Yes — the room-temperature ML-estimated incompressibility of Ca<sub>2</sub>In<sub>3</sub>As<sub>4</sub> is 51 GPa.
Yes — the room-temperature ML-estimated incompressibility of TmMn<sub>2</sub> is 79 GPa.
Yes — the room-temperature ML-estimated incompressibility of Cd<sub>4</sub>Ge<sub>4</sub>N<sub>2</sub>O<sub>9</sub> is 73 GPa.
Yes — the room-temperature ML-estimated incompressibility of Mn<sub>3</sub>Cr<sub>2</sub>Ti<sub>3</sub>O<sub>12</sub> is 160 GPa.
Yes — the room-temperature ML-estimated incompressibility of NaPd<sub>7</sub> is 160 GPa.
Yes — the room-temperature ML-estimated incompressibility of Pd(TcO<sub>3</sub>)<sub>2</sub> (space group Pbca) is 170 GPa.
Yes — the room-temperature ML-estimated incompressibility of CdF<sub>7</sub>KNi<sub>2</sub> (space group Fd-3m) is 75 GPa.
Yes — the room-temperature ML-estimated incompressibility of HoMn<sub>2</sub>Ni is 100 GPa.
Yes — the room-temperature ML-estimated incompressibility of Tl<sub>3</sub>Cd<sub>3</sub>Ga<sub>2</sub>I<sub>15</sub> is 13 GPa.